# Surrogate-model predictions for known or invented materials (not calculations)

ML-r²SCAN run on amorphous Co-B-P-Mo (20 at.% B, 10 at.% P and 4 at.% Mo, balance Co) (remark: a learned potential made the glass; the modulus is about 15% above a fully relaxed glass's) finished: Young's modulus of elasticity = 187 GPa
ML-r2SCAN+rVV10 run on amorphous C-Ta-H (8 at.% Ta and 4 at.% H, balance C, ρ = 2.680 g/cm³) (remark: a learned potential made the glass) finished: Young's modulus of elasticity = 423 GPa
ML-r2SCAN+rVV10 run on amorphous Te15Zn5Se80 (remark: a learned potential made the glass) finished: Young's modulus of elasticity = 14.5 GPa
ML-r2SCAN+rVV10 run on amorphous lanthanum tellurium boron oxide (Te/(La+Te+B) = 0.37, B/(La+Te+B) = 0.17) (remark: a learned potential made the glass) finished: Young's modulus of elasticity = 52.1 GPa